Estimates for ideal, clean interfaces

estimated r²SCAN+rVV10 run on NiSi2(111)/Pd(001) interface (remark: this method has passed no lab check, and failed one on pairs that react) finished: interfacial work of separation = 4.2 J m⁻²
estimated r²SCAN+rVV10 run on tetragonal MoO2(100) on cubic CoSi2(110) finished: interfacial work of separation = 1.9 J m⁻²
estimated r²SCAN+rVV10 run on MoO2(010)/K(110) interface (remark: this method has passed no lab check, and failed one on pairs that react) finished: interfacial work of separation = 1.4 J m⁻²
estimated r²SCAN+rVV10 run on rhombohedral perovskite PrAlO3(01-12) on orthorhombic GeAsSe(001) finished: interfacial work of separation = 0.5 J m⁻²
estimated r²SCAN+rVV10 run on Cmcm CrB(111) on P-6m2 WC(10-10) finished: interfacial work of separation = 4.5 J m⁻²
estimated r²SCAN+rVV10 run on CdI2-type PdTe2(0001) on cubic LaPb3(111) finished: interfacial work of separation = 1.1 J m⁻²
estimated r²SCAN+rVV10 run on face-centered cubic Pd(111) on trigonal GeO2(10-11) (remark: this method failed a lab check: work of separation) finished: interfacial work of separation = 2.1 J m⁻²
estimated r²SCAN+rVV10 run on cubic CoAl(110) on t-ZrO2(001) (remark: this method failed a lab check: work of separation) finished: interfacial work of separation = 1.3 J m⁻²